Neural-network predictions for materials that may not exist (not simulated directly)

SiTeSe glass (atomic ratio Si:Te:Se = 32:12:56) by ML-r²SCAN+rVV10 (remark: a learned potential made the glass) -> formation energy -0.31 eV/atom
amorphous Sb27Ga11Se45Te17 by ML-r²SCAN+rVV10 (remark: a learned potential made the glass) -> formation energy -0.24 eV/atom
Al–B–O–N glass (34.5 at.% Al, 10.3 at.% B, 31.5 at.% O and 23.8 at.% N) by ML-r²SCAN+rVV10 (remark: a learned potential made the glass) -> formation energy -2.22 eV/atom
AlAsSbTe glass (atomic ratio Al:As:Sb:Te = 36:24:8:32) by ML-r²SCAN+rVV10 (remark: a learned potential made the glass) -> formation energy -0.30 eV/atom